* TiO2 (P21/c), interstitial H, in the growth that favours it most: ML-r2SCAN with HSE06 band edges (remark: further charges may be stable) ΔHf (EF = E_VBM + Eg/2) 0.32 eV
* Ti12Nb5V3GaGe11 (P3m1), (11-20) surface: ML-DFT (LDA) surface energy 2.35 J/m^2
* CaAlSi₂Ni₃Sb₆ (P3m1): ML-DFT (r2SCAN) bulk modulus 71 GPa
* a-B₂₂.₉Zr₁₀.₅Si₅.₄O₅₀.₇N₁₀.₄: ML-r2SCAN+rVV10 (remark: a learned potential made the glass) formation energy E_f -2.56 eV/atom
* Sr₂OSe (P4/nmm): ML-DFT (r2SCAN) effective mass of electrons 0.40 mₑ
* Li₃In₂GaSi₄Ge₂ (R3m), (112̄0) surface plane: ML-DFT (PBEsol) workfunction 4.07 eV
* MoMn7O16 (I-4m2): ML-DFT (r2SCAN) bulk modulus 166 GPa
* carborundum (SiC) (P6₃mc), aluminum-on-silicon substitution: an ML model of the study of a defect (r2SCAN, against HSE06's band edges) (remark: further charges may be stable) mid-gap defect formation energy in the most favourable chemical-potential limit 0.67 eV